Machine-learning estimates, not calculations

Task: estimate the estimated r²SCAN+rVV10 result for TbAs(100)/CoSn2(101).
Answer: work of separation 0.98 J/m²

Q: What does estimated r²SCAN+rVV10 give for YNiSb(110)/AgGaTe2(101)?
A: The work of separation is 1.34 J/m².

Q: What does estimated r²SCAN+rVV10 give for P63/mmc LiNbO2(0001) on P63/mmc Na3As(0001)?
A: The work of separation is 1.1 J/m².

Q: What does estimated r²SCAN+rVV10 give for CaO(100)/SiO2(001) [P41212]?
A: The work of separation is 2.56 J/m².